Surrogate-model predictions (not simulated directly).

Within ML-r2SCAN, WCoP2 (P63/mmc) is found to have an estimated band-gap energy (incl. SOC) of 0.00 eV.

NaTlCl3 (R3) was studied in ML-r2SCAN with spin–orbit coupling, where its coefficient α of the linear-in-k spin splitting in the conduction band equals 0.0677 eV Å.

Rb2PbTh2Te6 (C2/m) was studied in ML-HSE06, where its estimated band-gap energy (incl. SOC) equals 2.15 eV.

C15H10ClN3O5 (P-1) was studied in ML-r2SCAN+rVV10, where its tensile modulus equals 15.5 GPa.

Zr2Mn25NbMo3 (Pm-3m) was studied in ML-r2SCAN, where its imaginary dielectric function ε2 (interband only) at 0.5 eV equals 72.

Within ML-r2SCAN+rVV10, K2CaThTe4 (P2/m) is found to have a highest phonon frequency ω_max of 205 cm⁻¹.

KGa3S5 (Amm2) was studied in ML-r2SCAN with spin–orbit coupling, where its SOC-induced valence-band spin splitting equals 0.03 meV.

Within ML-r2SCAN, BaMg2P2 (P-3m1) is found to have a highest polar longitudinal optical phonon frequency of 364 cm⁻¹.